Predictions of a model fitted to DFT:

| compound | functional | remark | mass density [g/cm³] |
|---|---|---|---|
| glassy hafnium yttrium oxynitride (Y/(Hf+Y) = 0.08, N/(N+O) = 0.13) | ML-r²SCAN+rVV10 | a learned potential made the glass | 9.36 |
| glassy Te0.42Ge0.24In0.2Sb0.14 | ML-r²SCAN+rVV10 | a learned potential made the glass | 5.82 |
| glassy Al0.51Ti0.25Ba0.24O1.5 | ML-r²SCAN+rVV10 | a learned potential made the glass | 3.87 |
| amorphous P83Ga17 oxide | ML-r²SCAN+rVV10 | a learned potential made the glass | 2.72 |
| amorphous Al32Si28B23Zr17 oxynitride with 45% N | ML-r²SCAN+rVV10 | a learned potential made the glass | 3.31 |
| glassy Sr0.51Hf0.49O1.49 | ML-r²SCAN+rVV10 | a learned potential made the glass | 6.69 |
| glassy hafnium boron oxynitride (B/(Hf+B) = 0.11, N/(N+O) = 0.2) | ML-r²SCAN+rVV10 | a learned potential made the glass | 9.20 |
| glassy zinc silicon oxynitride (Si/(Zn+Si) = 0.42, N/(N+O) = 0.13) | ML-r²SCAN+rVV10 | a learned potential made the glass | 3.98 |
| melt-quenched amorphous W0.67B0.28Ta0.05 | ML-r2SCAN | a learned potential made the glass | 16.54 |
| amorphous B56La44 oxide | ML-r²SCAN+rVV10 | a learned potential made the glass | 4.62 |
| glassy Zr0.44Ti0.4W0.16O2.16 | ML-r²SCAN+rVV10 | a learned potential made the glass | 5.17 |
| melt-quenched amorphous Fe0.68Ta0.18B0.14 | ML-r2SCAN | a learned potential made the glass | 9.99 |
| melt-quenched amorphous Ti0.37As0.36W0.27 | ML-r²SCAN+rVV10 | a learned potential made the glass | 9.00 |
| melt-quenched amorphous Fe0.66Ga0.18P0.16 | ML-r2SCAN | a learned potential made the glass | 7.29 |
| melt-quenched amorphous Al0.73Ta0.21Hf0.06 | ML-r2SCAN | a learned potential made the glass | 7.07 |
| glassy Ta0.76Al0.15Ga0.09O2.26 | ML-r²SCAN+rVV10 | a learned potential made the glass | 6.85 |
| amorphous Ta61Zr29Ag10 oxide | ML-r²SCAN+rVV10 | a learned potential made the glass | 7.27 |
| amorphous Al47Hf30Mg23 oxide | ML-r²SCAN+rVV10 | a learned potential made the glass | 5.53 |
| melt-quenched amorphous Fe0.5Co0.29B0.21 | ML-r2SCAN | a learned potential made the glass | 7.68 |
| glassy Se0.42P0.41Te0.17 | ML-r²SCAN+rVV10 | a learned potential made the glass | 4.03 |
| glassy Te0.52Se0.24Si0.14Ge0.1 | ML-r²SCAN+rVV10 | a learned potential made the glass | 4.67 |
| amorphous La72Zr28 oxide | ML-r²SCAN+rVV10 | a learned potential made the glass | 6.04 |
| amorphous Zr60Mo20B20 oxide | ML-r²SCAN+rVV10 | a learned potential made the glass | 4.97 |
| melt-quenched amorphous Fe0.64B0.27Ni0.09 | ML-r2SCAN | a learned potential made the glass | 7.33 |
| melt-quenched amorphous Fe0.72P0.21Hf0.07 | ML-r2SCAN | a learned potential made the glass | 7.89 |
| amorphous Hf66Zr29La5 oxide | ML-r²SCAN+rVV10 | a learned potential made the glass | 8.16 |
| glassy Y0.4Hf0.25Sn0.23Zr0.12O1.8 | ML-r²SCAN+rVV10 | a learned potential made the glass | 6.64 |
| glassy silicon aluminum boron calcium oxynitride (Al/(Si+Al+B+Ca) = 0.28, B/(Si+Al+B+Ca) = 0.17, Ca/(Si+Al+B+Ca) = 0.15, N/(N+O) = 0.29) | ML-r²SCAN+rVV10 | a learned potential made the glass | 2.70 |
| melt-quenched amorphous W0.67Ga0.24Zr0.09 | ML-r2SCAN | a learned potential made the glass | 14.98 |
| glassy aluminum tungsten silicon oxynitride (W/(Al+W+Si) = 0.19, Si/(Al+W+Si) = 0.16, N/(N+O) = 0.5) | ML-r²SCAN+rVV10 | a learned potential made the glass | 4.52 |
| amorphous Sb46Bi6S42Se6 | ML-r²SCAN+rVV10 | a learned potential made the glass | 4.78 |
| glassy Se0.83Sn0.11S0.06 | ML-r²SCAN+rVV10 | a learned potential made the glass | 4.30 |